MgSb2Sr2 in Cmc21 by ML-r2SCAN+rVV10 => single-crystal elastic constant C66 32.8 GPa
MgO8PdS2 in C2/m by ML-r2SCAN => single-crystal elastic constant C66 30.3 GPa
CsCu3Mn2O7 in P-1 by ML-r2SCAN => single-crystal elastic constant C66 44.3 GPa
CeKO5V in C2/c by ML-r2SCAN => single-crystal elastic constant C66 14.6 GPa
Cr2EuO14P4 in P-1 by ML-r2SCAN+U => single-crystal elastic constant C66 54.9 GPa
CdH14N2O5S2Te14 in C2/c by ML-r2SCAN+rVV10 => single-crystal elastic constant C66 8.7 GPa
As4Ba9Ga2Pt3Sb in C2 by ML-r2SCAN => single-crystal elastic constant C66 18.0 GPa
ordered Hf0.5Zr4.5Zn in P4/mmm by ML-r2SCAN => single-crystal elastic constant C66 56.5 GPa
IrPt3Sn4 in Pm by ML-r2SCAN => single-crystal elastic constant C66 77.2 GPa
Co2Gd2In in P4/mbm by ML-r2SCAN => single-crystal elastic constant C66 44.8 GPa
Ca2CoO6Zr in P21/c by ML-r2SCAN+U => single-crystal elastic constant C66 100.7 GPa
Mn2SbSe6 in C2/m by ML-r2SCAN+rVV10 => single-crystal elastic constant C66 15.2 GPa